Machine-learning estimates, not calculations

[ML-predicted HSE06] baddeleyite (ZrO2), nearest-neighbor pair of interstitial Li and Cd on the Zr site: reaction energy gain for Cd_Zr(0) + Li_i(+1) → Cd_Zr–Li_i(+1) = 0.46 eV
[ML-estimated HSE06] θ-Al2O3, nearest-neighbor pair of chlorine on the oxygen site and carbon substituting for oxygen: binding energy (positive if they attract) (between neutral defects) = 3.69 eV
[ML-predicted HSE06] silicon, one Si atom in an interstitial position and a single Si interstitial side by side: binding energy in the neutral charge state = 3.64 eV
[estimated HSE06] monoclinic HfO2, As_O substitution next to Zr substituting for Hf: stabilization energy of the pair in As_O(+2) + Zr_Hf(0) → As_O–Zr_Hf(+2) = 0.15 eV
[ML-predicted HSE06] β-Ga2O3, single H interstitial and the P_O substitutional defect side by side: binding energy evaluated at mid-gap = -0.04 eV
[ML-HSE06] rutile SnO2, Mo in place of one Sn atom beside a F atom occupying an O site: binding energy of the pair in charge state +2 = -0.39 eV
[ML-estimated HSE06] wurtzite GaN, single Zn atom replacing Ga paired with Ge at a site normally held by Ga at nearest-neighbour distance: binding energy (Fermi level at mid-gap) = 0.52 eV
[surrogate HSE06] sphalerite-type CdTe, vanadium in an interstitial position paired with an arsenic-on-tellurium substitution: association energy (Fermi energy at the conduction band edge, isolated defects minus complex) = 0.62 eV
[surrogate HSE06] cubic Y2O3 (Ia-3), Sn_Y-O_i pair: binding energy with pair and constituents neutral = 2.32 eV
[ML-predicted HSE06] 4H-SiC, Sn_Si-F_i complex: pair binding energy for a Fermi level at the valence band's top = 0 eV
[estimated HSE06] bulk 2H-MoS2, O substituting for S next to the Zr-on-Mo substitution: energy released by the reaction O_S(0) + Zr_Mo(-2) → O_S–Zr_Mo(-2) = 0.38 eV
[ML-predicted HSE06] wurtzite AlN (P63mc), complex of substitutional Fe on the Al site and an extra Co atom between lattice sites at nearest-neighbour separation: binding energy when E_F lies at the valence band's top = -0.23 eV
[ML-HSE06] tetragonal SrTiO3 (I4/mcm), nearest-neighbour configuration of the Mg-on-Sr substitution and the Fe_i defect: charge-conserving binding energy for Mg_Sr(0) + Fe_i(+1) → Mg_Sr–Fe_i(+1) = 0.33 eV
[surrogate HSE06] alpha-quartz SiO2 (P3221), nearest-neighbour configuration of an interstitial Li atom and an extra O atom between lattice sites: binding energy in the neutral charge state = 4.97 eV
[estimated HSE06] zinc-blende InP, N on P's site next to Y on In's site: binding energy associated with N_P(0) + Y_In(0) → N_P–Y_In(0) = 0.39 eV
[ML-predicted HSE06] 2H-WSe2 (P63/mmc), Ti_W-V_W complex: energy released by the reaction Ti_W(-2) + v_W(-1) → Ti_W–v_W(-3) = -0.13 eV
[surrogate HSE06] bixbyite In2O3, nearest-neighbour pair of a single I atom replacing O and the B_In substitutional defect: pair binding energy (B_In(+1) + I_O(+3) → B_In–I_O(+4)) = 1.28 eV
[surrogate HSE06] wurtzite ZnO, interstitial Zn atom paired with Te substituting for O at nearest-neighbour distance: charge-neutral pair binding energy = 0.39 eV
[ML-predicted HSE06] zinc-blende GaAs (F-43m), first-neighbour pair formed by a vacancy left by a missing Ga atom and the Se-on-As substitution: binding energy (Fermi level at mid-gap) = 1.39 eV
[surrogate HSE06] CuAu-I ordered InGaAs2 (P-4m2), Al_In-Mo_In pair, an ordered alloy: complex binding energy with E_F at the valence band's top = -0.05 eV
[ML-HSE06] fluorite CaF2, complex of P at a site normally held by Ca and W substituting for Ca at nearest-neighbour separation: energy gain upon P_Ca(-1) + W_Ca(0) → P_Ca–W_Ca(-1) = 1.95 eV
[ML-estimated HSE06] alpha-quartz GeO2 (P3121), one Sc atom in place of a host Ge atom directly beside one P atom in place of a host Ge atom: binding energy (positive if they attract) (between neutral defects) = 5.1 eV
[ML-HSE06] B1 MgO, nearest-neighbor pair of selenium replacing an oxygen atom and gallium in place of one magnesium atom: stabilization energy of the pair in Ga_Mg(+1) + Se_O(+2) → Ga_Mg–Se_O(+3) = -0.61 eV
[ML-predicted HSE06] α-SnO (P4/nmm), Mn occupying one Sn site directly beside a single P atom replacing O: Fermi-level-dependent binding energy at the valence band's top = 0.84 eV